Estimates, from a fitted model

# ML-estimated effective mass [m_e]; ML-estimated bandgap [electron-volts]; ML-estimated thermal conductivity k [W/(m K)]; ML-estimated highest phonon frequency [cm⁻¹]
Zn₂O 0.271 1.75 8.3 467
K4In5AgSe10 0.273 2.01 0.73 247
SrGeAs₂ 0.288 0.99 2.73 274
MgTe₀.₂₅O₀.₇₅ 0.354 3.31 5.2 575
AgGa5Se8 0.159 1.93 1.64 279
Zn(BeAs)₂ (P3̄m1, trigonal) 0.320 1.16 6.8 497
CaLu₂Tl₆In₂S₁₀ 0.479 2.03 0.60 312
Ga9Pb2S11 0.406 2.38 1.47 386